Surrogate-model predictions

Within estimated HSE06, Si at an O site paired with an O_i interstitial in HfO2 (space group Pca21) is found to have an equilibrium binding energy at the host's own trapped hole's level of -0.79 eV.
The Cu_i defect adjacent to Ti occupying one Al site in α-Al2O3 was studied in ML-estimated HSE06, where its pair binding energy for a Fermi level at the conduction band's bottom equals 0.59 eV.
Within ML-HSE06, an extra, interstitial Be atom next to interstitial Ga in β-Ga2O3 is found to have a binding energy when E_F lies at mid-gap of -1.47 eV.
A Sb atom occupying a Si site paired with Zn at a Si site in zircon (ZrSiO4) was studied in ML-estimated HSE06, where its neutral binding energy equals 4.31 eV.
An Al_Hf substitution paired with a silicon atom occupying an oxygen site in HfZrO4 (space group Pc) (an ordered alloy) was studied in estimated HSE06, where its charge-conserving binding energy for Al_Hf(-1) + Si_O(0) → Al_Hf–Si_O(-1) equals 1.17 eV.
A nearest-neighbor pair of substitutional Te on the O sublattice and C at an O site in wurtzite ZnO was studied in estimated HSE06, where its complex binding energy for total charge +4 equals 1.16 eV.
The first-neighbour pair formed by an interstitial Cr atom and substitutional As on the Si site in alpha-quartz SiO2 was studied in ML-predicted HSE06, where its fixed-charge binding energy for As_Si(-1) + Cr_i(+1) → As_Si–Cr_i(0) equals 2.45 eV.
Within ML-HSE06, a nearest-neighbor pair of a Li atom at an interstitial site and interstitial C in silicon is found to have a binding energy (positive if they attract) (C_i(-1) + Li_i(+1) + e⁻ → C_i–Li_i(-1)) of 1.3 eV.